Estimated by a model fitted to DFT

Compound & Theory & Remark & Ideal work of separation [J/m2] \\
\hline
SrPd$_5$(0001) grown on CdTe(111)B & ML-predicted r2SCAN+rVV10 & this method failed a lab check: work of separation & 1.8 \\
P63/mmc Be(10-10) on P213 FeSi(100) & ML-predicted r2SCAN+rVV10 & this method failed a lab check: work of separation & 3.6 \\
MgF$_2$(110) grown on InBr(110) & ML-predicted r2SCAN+rVV10 & - & 0.6 \\
Mo$_2$B(001) grown on Sb$_2$S$_3$(100) & ML-predicted r2SCAN+rVV10 & this method failed a lab check: work of separation & 2.9 \\